ML estimates for materials that may not exist.

Au(111)/SrHfO3(001) (orthorhombic perovskite structure) was studied in ML-r²SCAN+rVV10 with HSE06 band edges, where its electron Schottky barrier equals 2.9 eV.
Cd(0001)/HfO2(−111) (baddeleyite structure) was studied in ML-r²SCAN+rVV10 with HSE06 band edges, where its electron Schottky barrier equals 1.5 eV.
Ir(111)/C(001) (diamond structure) was studied in ML-r²SCAN+rVV10 with HSE06 band edges, where its electron Schottky barrier equals 4.5 eV.
Within ML-r²SCAN+rVV10 with HSE06 band edges, Fe(110)/CuAlO2(01−12) (delafossite structure) is found to have an electron Schottky barrier of 1.7 eV.